ML-r2SCAN+rVV10 gives the interface between Pb(111) and CoSi(110) (remark: this method failed a lab check) a work of interfacial separation per unit area of 1.3 J/m².
an ML model of a dielectric-dependent hybrid with spin–orbit coupling gives β-Al1.25In0.25Ga0.5O3/β-Al0.75In0.25GaO3 on β-AlIn0.5Ga0.5O3(010) (remark: this method failed a lab check) a VBM of β-Al₁.₂₅In₀.₂₅Ga₀.₅O₃ relative to β-Al₀.₇₅In₀.₂₅GaO₃ of -0.2 eV.
ML-r²SCAN predicts that SnRuLa₂ in No. 123 has an estimated band gap Eg of 0.0 eV.
ML-r2SCAN+rVV10 predicts that the interface between In(101) and C-terminated W₂C(110) (remark: this method failed a lab check) has a work of interfacial separation per unit area of 1.8 J/m².